Estimates, from a fitted model

compound | ML-estimated modulus of compression [GPa]
ZnSb₂Se₄ = 28.0
InGa2 = 54
Hf₀.₅₂Ni₀.₄₈C₀.₉₆₇ (Fm3̄m) = 224
CsCoBr₃ = 15.8
V₂Cd₃O₈ = 100
ZrSi₁₂ = 100
LaHo₃Te₆ = 51
ScSn = 71